# ML estimates for real and hypothetical materials (not calculations)

[ML-r²SCAN] silver cadmium indium sulfide AgCd2InS4 [I-4, #82]: maximum squared thickness-shear coupling factor = 5.9 %
[ML-r²SCAN+U] rubidium hexafluorocobaltate(III) [C2/m, #12]: estimated volume deformation potential of the minimum direct band gap = 0.06 eV
[ML-r²SCAN+U] C34H20CaO8 [P-1], at 300 K: median lifetime of heat-carrying phonons = 4.9 ps
[ML-r²SCAN+rVV10 and r²SCAN] magnesium cadmium telluride MgCdTe2 [P3m1, #156]: intensity of the strongest IR band = 342 km/mol
[ML-r²SCAN] amorphous Mo47Ta31Si22 (remark: a learned potential made the glass): average bond distance = 2.867 Å
[ML-r²SCAN+rVV10] calcium tin sulfide CaSnS [Cmcm, #63] (remark: probably metallic, and in good metals electrons carry most of the heat): κ_min = 0.643 W/(m·K)
[ML-r²SCAN+rVV10] Fm-3m NaI(100) on F-43m CuI(100): interfacial dipole shift = -1.28 eV
[ML-r²SCAN+rVV10] C(100) [Fd-3m] on top of LaAlO3(11-20) [R-3c]: shortest nearest-neighbour distance across the interface = 1.39 Å
[ML-r²SCAN+rVV10] indium tin sulfide InSnS2 [P-1, #2]: shear-wave speed c_s = 1.79 km s⁻¹
[ML-r²SCAN] yttrium nickel zinc germanide Y2Ni4ZnGe3 [P-4m2, #115]: imaginary part of the interband dielectric function at 0.75 eV = 42.0
[ML-r²SCAN+rVV10 shifted to the HSE06 gap] potassium lanthanum neptunium sulfide K2LaNpS4 [P2/m, #10]: n(589 nm) = 2.46
[ML-r²SCAN+rVV10 with HSE06 band edges] YSi2(001) [I4_1/amd] on an AgYTe2(001) [P-42_1m] substrate (remark: this method failed a lab check): Φ_Bp = 0.66 eV
[ML-r²SCAN+U+rVV10] MoOF2 [Immm, #71]: Debye characteristic temperature = 431 K
[ML-r²SCAN+rVV10] SnCs2I2Cl4 [I4/mmm, #139]: c-axis hole effective mass = 1.19 mₑ
[ML-r²SCAN+rVV10] Au6Hg3Sn3Se8F5 [Pmmm, #47]: imaginary part of the interband dielectric function at 1.5 eV = 3.14
[ML-r²SCAN] Au6V4Cs12C2O3 [R-3m, #166]: imaginary part of the dielectric constant at a wavelength of 633 nm = 4.6
[ML-r²SCAN] LaRuGeF [P4/nmm]: imaginary part of the dielectric constant at a wavelength of 633 nm = 14.7
[ML-r²SCAN] YNbCo2As2 [Pmn21]: elastic constant C33 = 266 GPa
[ML-HSE] Be3Li5B2NO7 [I-4m2, #119]: birefringence δ = 0.042
[ML-r²SCAN+U] strontium indium oxide SrIn4O8 [P-1, #2]: frequency of the highest phonon mode = 725 cm-1
[ML-r²SCAN] Ba-Pt-Sn compound BaPtSn4 [Cmcm, #63]: intensity reflection coefficient at 650 nm = 65.9 %
[ML-r²SCAN+rVV10 shifted to the HSE06 gap] C23H15NO [P-1, #2]: n(589 nm) = 2.15
[ML-r²SCAN] PbTh7O16 [P-1], (100) surface, from the bulk band edges: E_vac − E_CBM = 3.34 eV
[ML-r²SCAN+rVV10] Sm-Au-Bi compound Sm3Au3Bi4 [I-43d, #220]: cohesive energy including spin-orbit coupling = 4.10 eV/atom